Surrogate-model predictions

At the ML-estimated r2SCAN+rVV10 level, Ca(111) grown on Co<sub>2</sub>FeAl(111) shows a work per unit area to separate the interface into two free surfaces of 3.13 J/m2. At the ML-estimated r2SCAN+rVV10 level, Pm-3n Mo3Ge(110) on R-3c AlF3(11-20) (remark: this method failed a lab check: work of separation) shows a work per unit area to separate the interface into two free surfaces of 0.91 J/m2. At the ML-estimated r2SCAN+rVV10 level, TiRu(100) grown on ScAlN<sub>2</sub>(100) [wurtzite (11-20)] (remark: this method failed a lab check: work of separation) shows a work per unit area to separate the interface into two free surfaces of 2.81 J/m2. According to ML-estimated r2SCAN+rVV10, P6/mmm SrAg5(11-21) on R-3c Al2O3(0001) (remark: this method failed a lab check: work of separation) has a work per unit area to separate the interface into two free surfaces of 1.55 J/m2. According to ML-estimated r2SCAN+rVV10, CuGaS<sub>2</sub>(110) grown on InSb(110) has a work per unit area to separate the interface into two free surfaces of 0.35 J/m2. At the ML-estimated r2SCAN+rVV10 level, tetragonal YSi<sub>2</sub>(001) grown on NbRu(101) shows a work per unit area to separate the interface into two free surfaces of 3.64 J/m2. At the ML-estimated r2SCAN+rVV10 level, Mo(111) grown on SiC(110) (F-43m) (remark: this method failed a lab check: work of separation) shows a work per unit area to separate the interface into two free surfaces of 3.51 J/m2. According to ML-estimated r2SCAN+rVV10, Gd<sub>2</sub>BiO<sub>2</sub>(103) grown on CaF<sub>2</sub>(110) (remark: this method failed a lab check: work of separation) has a work per unit area to separate the interface into two free surfaces of 0.86 J/m2. At the ML-estimated r2SCAN+rVV10 level, P-3m1 SiTe2(0001) on P6222 NbSi2(0001) shows a work per unit area to separate the interface into two free surfaces of 1.42 J/m2. According to ML-estimated r2SCAN+rVV10, cubic TaN(100) grown on Ca(100) has a work per unit area to separate the interface into two free surfaces of 1.4 J/m2. According to ML-estimated r2SCAN+rVV10, Pt<sub>2</sub>B(0001) grown on PbI<sub>2</sub>(0001) [4H polytype] (remark: this method failed a lab check: work of separation) has a work per unit area to separate the interface into two free surfaces of 0.63 J/m2. At the ML-estimated r2SCAN+rVV10 level, V<sub>3</sub>B<sub>2</sub>(100) grown on hexagonal CdSe(10-10) (remark: this method failed a lab check: work of separation) shows a work per unit area to separate the interface into two free surfaces of 2.03 J/m2.